Machine-learning estimates, not calculations

Compound & Theory & Remark & Interface separation energy [J m⁻²] \\
\hline
P4/mbm Hf3Si2(100) on Fm-3m Ir(110) & ML-predicted r2SCAN+rVV10 & - & 5.93 \\
MAX-phase Zr$_2$InN(0001) on top of orthorhombic AlGaN$_2$(100) [wurtzite (11-20)] & ML-predicted r2SCAN+rVV10 & this method failed a lab check: work of separation & 3.45 \\
hexagonal C(0001) on top of orthorhombic In$_4$Se$_3$(100) & ML-predicted r2SCAN+rVV10 & this method failed a lab check: work of separation & 0.3 \\
monoclinic Co$_2$Al$_9$(001) on top of tetragonal TiAlN$_2$(001) [rock salt (100)] & ML-predicted r2SCAN+rVV10 & - & 2.45 \\